Estimated by a model fitted to DFT

ML-r2SCAN+rVV10 run on Pm-3m CuAu3(111) on Pm-3m ScAl3(100) finished: ideal work of separation (W_sep) = 3 J/m²
ML-r2SCAN+rVV10 run on cubic NiAl(110) grown on trigonal GeO₂(011̄1) (remark: this method failed a lab check: work of separation) finished: ideal work of separation (W_sep) = 2.2 J/m²
ML-r2SCAN+rVV10 run on Im-3m Mo(100) on P-43m Cu3TaSe4(110) (remark: this method failed a lab check: work of separation) finished: ideal work of separation (W_sep) = 2.5 J/m²
ML-r2SCAN+rVV10 run on cubic LaNi₂(100) grown on orthorhombic Sr₂Si(001) (remark: this method failed a lab check: work of separation) finished: ideal work of separation (W_sep) = 1.8 J/m²
ML-r2SCAN+rVV10 run on rhombohedral Sb₂TeSe₂(0001) grown on tetragonal HfO₂(100) finished: ideal work of separation (W_sep) = 0.5 J/m²
ML-r2SCAN+rVV10 run on Pm-3m HoTl(100) on Fm-3m MgO(100) (remark: this method failed a lab check: work of separation) finished: ideal work of separation (W_sep) = 0.9 J/m²
ML-r2SCAN+rVV10 run on cubic DyH₂(111) grown on NaTl-type LiGa(100) finished: ideal work of separation (W_sep) = 1.4 J/m²
ML-r2SCAN+rVV10 run on Pm-3m Sc3InN(100) on P6/mmm LaGa2(0001) finished: ideal work of separation (W_sep) = 2.4 J/m²